## Al$_x$Ga$_{1-x}$Sb (x = 0.375)–In$_x$Al$_{1-x}$As (x = 0.8125) heterointerface, strained to Zn$_{0.75}$Cd$_{0.25}$Te (001)
ML-HSE06+SOC results
remark: this method failed a lab check
valence-band edge of Al$_{0.375}$Ga$_{0.625}$Sb above that of In$_{0.8125}$Al$_{0.1875}$As: 0.44 eV

## In$_{0.125}$Ga$_{0.875}$As$_{0.1875}$Sb$_{0.8125}$–In$_{0.3125}$Ga$_{0.6875}$As$_{0.625}$Sb$_{0.375}$ heterointerface, strained to InP (001)
ML-HSE06+SOC results
remark: this method failed a lab check
valence-band edge of In$_{0.125}$Ga$_{0.875}$As$_{0.1875}$Sb$_{0.8125}$ above that of In$_{0.3125}$Ga$_{0.6875}$As$_{0.625}$Sb$_{0.375}$: 0.33 eV

## GaAs$_{1-x}$P$_x$ (x = 0.6875)–Si$_{1-x}$Sn$_x$ (x = 0.03125) heterointerface, strained to Si (001)
ML-HSE06+SOC results
remark: this method failed a lab check
valence-band edge of GaAs$_{0.3125}$P$_{0.6875}$ above that of Si$_{0.96875}$Sn$_{0.03125}$: 0.00 eV

## In0.75Ga0.25As/Cd0.1875Mg0.8125S0.4375Se0.5625 on InP(001)
ML-HSE06+SOC results
remark: this method failed a lab check
valence-band edge of In$_{0.75}$Ga$_{0.25}$As above that of Cd$_{0.1875}$Mg$_{0.8125}$S$_{0.4375}$Se$_{0.5625}$: 1.78 eV

## InP–Si$_{1-x}$Ge$_x$ (x = 0.25) heterointerface, strained to InAs (001)
ML-HSE06+SOC results
remark: this method failed a lab check
valence-band edge of InP above that of Si$_{0.75}$Ge$_{0.25}$: -0.59 eV

## Al$_x$Ga$_{1-x}$P (x = 0.8125)–In$_x$Ga$_{1-x}$As (x = 0.0625) heterointerface, strained to GaAs (001)
ML-HSE06+SOC results
remark: this method failed a lab check
valence-band edge of Al$_{0.8125}$Ga$_{0.1875}$P above that of In$_{0.0625}$Ga$_{0.9375}$As: -0.83 eV

## InAs/MgS0.4375Te0.5625 on Zn0.5Cd0.5Te(001)
ML-HSE06+SOC results
remark: this method failed a lab check
valence-band edge of InAs above that of MgS$_{0.4375}$Te$_{0.5625}$: 0.94 eV

## Si0.8125Ge0.1875/Si0.46875Ge0.53125 on Si0.25Ge0.75(001)
ML-HSE06+SOC results
remark: this method failed a lab check
valence-band edge of Si$_{0.8125}$Ge$_{0.1875}$ above that of Si$_{0.46875}$Ge$_{0.53125}$: -0.17 eV

## GaAs$_{1-x}$P$_x$ (x = 0.5625)–AlP heterointerface, strained to GaP (001)
ML-HSE06+SOC results
remark: this method failed a lab check
valence-band edge of GaAs$_{0.4375}$P$_{0.5625}$ above that of AlP: 0.96 eV

## Si$_{1-x}$Ge$_x$ (x = 0.90625)–Hg$_{0.3125}$Zn$_{0.6875}$S$_{0.375}$Se$_{0.625}$ heterointerface, strained to Ge (001)
ML-HSE06+SOC results
remark: this method failed a lab check
valence-band edge of Si$_{0.09375}$Ge$_{0.90625}$ above that of Hg$_{0.3125}$Zn$_{0.6875}$S$_{0.375}$Se$_{0.625}$: 1.17 eV

## In$_{0.5}$Al$_{0.25}$Ga$_{0.25}$As–InAs$_{1-x}$P$_x$ (x = 0.875) heterointerface, strained to AlAs$_{0.875}$Sb$_{0.125}$ (110)
ML-HSE06+SOC results
remark: this method failed a lab check
valence-band edge of In$_{0.5}$Al$_{0.25}$Ga$_{0.25}$As above that of InAs$_{0.125}$P$_{0.875}$: 0.21 eV

## In0.6875Al0.25Ga0.0625As0.5625P0.4375/InAs0.4375P0.5625 on InP(001)
ML-HSE06+SOC results
remark: this method failed a lab check
valence-band edge of In$_{0.6875}$Al$_{0.25}$Ga$_{0.0625}$As$_{0.5625}$P$_{0.4375}$ above that of InAs$_{0.4375}$P$_{0.5625}$: -0.13 eV

## MgS$_{1-x}$Se$_x$ (x = 0.875)–In$_x$Ga$_{1-x}$As (x = 0.875) heterointerface, strained to InAs$_{0.4375}$P$_{0.5625}$ (110)
ML-HSE06+SOC results
remark: this method failed a lab check
valence-band edge of MgS$_{0.125}$Se$_{0.875}$ above that of In$_{0.875}$Ga$_{0.125}$As: -1.89 eV

## Si$_{0.90625}$Ge$_{0.0625}$Sn$_{0.03125}$–Sn$_{1-x}$Ge$_x$ (x = 0.375) heterointerface, strained to Ge (110)
ML-HSE06+SOC results
remark: this method failed a lab check
valence-band edge of Si$_{0.90625}$Ge$_{0.0625}$Sn$_{0.03125}$ above that of Sn$_{0.625}$Ge$_{0.375}$: -1.03 eV

## In$_x$Ga$_{1-x}$P (x = 0.9375)–Hg$_{0.25}$Cd$_{0.1875}$Mg$_{0.5625}$S heterointerface, strained to InP (001)
ML-HSE06+SOC results
remark: this method failed a lab check
valence-band edge of In$_{0.9375}$Ga$_{0.0625}$P above that of Hg$_{0.25}$Cd$_{0.1875}$Mg$_{0.5625}$S: 1.01 eV

## In0.0625Al0.6875Ga0.25N/Al0.125Ga0.875N on Al0.5Ga0.5N(0001)
ML-HSE06+SOC results
remark: this method failed a lab check
valence-band edge of In$_{0.0625}$Al$_{0.6875}$Ga$_{0.25}$N above that of Al$_{0.125}$Ga$_{0.875}$N: -0.35 eV

## Zn$_{0.75}$Mg$_{0.25}$S$_{0.5}$Se$_{0.5}$–Al$_{0.25}$Ga$_{0.75}$As$_{0.375}$P$_{0.625}$ heterointerface, strained to GaAs (001)
ML-HSE06+SOC results
remark: this method failed a lab check
valence-band edge of Zn$_{0.75}$Mg$_{0.25}$S$_{0.5}$Se$_{0.5}$ above that of Al$_{0.25}$Ga$_{0.75}$As$_{0.375}$P$_{0.625}$: -1.08 eV

## Mg$_x$Zn$_{1-x}$O (x = 0.375)–In$_x$Ga$_{1-x}$N (x = 0.1875) heterointerface, strained to AlN (0001)
ML-HSE06+SOC results
remark: this method failed a lab check
valence-band edge of Mg$_{0.375}$Zn$_{0.625}$O above that of In$_{0.1875}$Ga$_{0.8125}$N: -0.54 eV

## In$_x$Ga$_{1-x}$P (x = 0.5625)–AlAs heterointerface, strained to InP (001)
ML-HSE06+SOC results
remark: this method failed a lab check
valence-band edge of In$_{0.5625}$Ga$_{0.4375}$P above that of AlAs: 0.10 eV

## Al0.1875Ga0.8125As/GaAs0.75P0.25 on InSb(001)
ML-HSE06+SOC results
remark: this method failed a lab check
valence-band edge of Al$_{0.1875}$Ga$_{0.8125}$As above that of GaAs$_{0.75}$P$_{0.25}$: -0.06 eV

## In$_{0.4375}$Al$_{0.5}$Ga$_{0.0625}$Sb–AlP$_{1-x}$Sb$_x$ (x = 0.625) heterointerface, strained to Al$_{0.6875}$Ga$_{0.3125}$Sb (001)
ML-HSE06+SOC results
remark: this method failed a lab check
valence-band edge of In$_{0.4375}$Al$_{0.5}$Ga$_{0.0625}$Sb above that of AlP$_{0.375}$Sb$_{0.625}$: 0.39 eV

## AlAs0.0625P0.375Sb0.5625/Al0.25Ga0.75As on Al0.4375Ga0.5625As(001)
ML-HSE06+SOC results
remark: this method failed a lab check
valence-band edge of AlAs$_{0.0625}$P$_{0.375}$Sb$_{0.5625}$ above that of Al$_{0.25}$Ga$_{0.75}$As: 0.34 eV

## GaAs–Al$_x$Ga$_{1-x}$Sb (x = 0.6875) heterointerface, strained to InAs (110)
ML-HSE06+SOC results
remark: this method failed a lab check
valence-band edge of GaAs above that of Al$_{0.6875}$Ga$_{0.3125}$Sb: -0.09 eV

## Zn$_x$Cd$_{1-x}$Te (x = 0.0625)–Cd$_x$Mg$_{1-x}$Te (x = 0.4375) heterointerface, strained to CdTe (001)
ML-HSE06+SOC results
remark: this method failed a lab check
valence-band edge of Zn$_{0.0625}$Cd$_{0.9375}$Te above that of Cd$_{0.4375}$Mg$_{0.5625}$Te: 0.37 eV